Surrogate-model predictions

Q: What does ML-predicted r2SCAN+rVV10 give for the cubic Fe(100)/cubic LaPt₂(110) interface?
A: The work of interfacial separation is 2.6 J m⁻².

Q: What does ML-predicted r2SCAN+rVV10 give for the hexagonal LaZn₅(101̄0)/hexagonal MoP(101̄0) interface?
A: The work of interfacial separation is 2.7 J m⁻².

Q: What does ML-predicted r2SCAN+rVV10 give for the hexagonal Nb₂AlC(101̄0)/cubic SrSe(100) interface (remark: this method failed a lab check: work of separation)?
A: The work of interfacial separation is 0.7 J m⁻².

Q: What does ML-predicted r2SCAN+rVV10 give for the hexagonal Ti(101̄1)/cubic Pd₃Sn(110) interface?
A: The work of interfacial separation is 4.5 J m⁻².

Q: What does ML-predicted r2SCAN+rVV10 give for the pyrochlore Bi₂Ir₂O₇(110)/cubic LaZn(110) interface?
A: The work of interfacial separation is 3.9 J m⁻².

Q: What does ML-predicted r2SCAN+rVV10 give for Fm-3m Cu(111) on Cmce P(010) (remark: this method failed a lab check: work of separation)?
A: The work of interfacial separation is 1.5 J m⁻².

Task: estimate the ML-predicted r2SCAN+rVV10 result for the orthorhombic ZnCl₂(010)/defect chalcopyrite ZnIn₂Te₄(100) interface.
Answer: work of interfacial separation 0.6 J m⁻²

Task: estimate the ML-predicted r2SCAN+rVV10 result for the cubic TaIr₃(110)/cubic ZnS(110) interface (remark: this method failed a lab check: work of separation).
Answer: work of interfacial separation 2.5 J m⁻²

Task: estimate the ML-predicted r2SCAN+rVV10 result for the face-centered cubic Al(111)/CrB-type NiB(111) interface.
Answer: work of interfacial separation 2.5 J m⁻²

Task: estimate the ML-predicted r2SCAN+rVV10 result for Pm-3m HfRu(110) on Fm-3m YSb(100).
Answer: work of interfacial separation 2.2 J m⁻²

Task: estimate the ML-predicted r2SCAN+rVV10 result for the cubic PrH₂(110)/cubic ThN(100) interface.
Answer: work of interfacial separation 1.3 J m⁻²

Task: estimate the ML-predicted r2SCAN+rVV10 result for P-4m2 InGaAs2(112) [zincblende (110)] on I-42d CuGaS2(101).
Answer: work of interfacial separation 0.8 J m⁻²

Q: What does ML-predicted r2SCAN+rVV10 give for the CsCl-type TiRe(110)/cubic SrSe(100) interface (remark: this method failed a lab check: work of separation)?
A: The work of interfacial separation is 1.4 J m⁻².

Task: estimate the ML-predicted r2SCAN+rVV10 result for the cubic ZnGa₂O₄(110)/orthorhombic Sc₂Te₃(001) interface.
Answer: work of interfacial separation 1.2 J m⁻²

Task: estimate the ML-predicted r2SCAN+rVV10 result for the tetragonal Nb₃B₂(100)/cubic SrMg(110) interface.
Answer: work of interfacial separation 2 J m⁻²

Task: estimate the ML-predicted r2SCAN+rVV10 result for R-3m PdCoO2(0001) on Pm-3m TbZn(111).
Answer: work of interfacial separation 5.1 J m⁻²